Estimates, from a fitted model

For each compound: ML-estimated thermal conductivity [W/(m K)]; ML-estimated volume modulus [GPa]; ML-estimated highest optical phonon frequency [cm-1]; ML-estimated melting point [kelvin]; ML-estimated volume per atom [Å^3]
K₀.₉₉Rb₀.₀₁YW₂O₈, 3.09, 108, 926, 1597, 13.1
Dy₂CCl₂, 3.88, 41.1, 482, 1506, 22
Er2O2(WO4) [C2/c], 2.80, 163, 865, 2213, 12.3
Sn₁.₈₅Co₀.₁₅CuS₄, 1.32, 63, 354, 1021, 21
Gd₂.₈₅Pb₀.₁₅Fe₅O₁₂, 3.94, 155, 734, 1833, 12.1
RbGeTe3, 0.65, 14.9, 253, 798, 37
Ce₃Te₂S₃, 1.47, 57, 247, 1905, 28
KAg₉S₅, 0.290, 52, 289, 1093, 21
Zn₂SiGeAs₄, 7.5, 74, 391, 1190, 22
BaZrSe₃, 0.79, 61, 258, 1707, 28
TbZn₃P₃, 3.51, 74, 337, 1536, 19.6
NaLaTi₂Se₆, 0.64, 45.5, 304, 1304, 24
TlP [Fm3̄m], 4.90, 49.8, 270, 787, 25
RuS₁.₅₈Se₀.₄₂, 13.4, 179, 432, 1807, 15.2
Co₃Fe₅O₁₂, 8.2, 196, 677, 1699, 10.0
CdCu₂S₂, 1.01, 76, 318, 1251, 17.5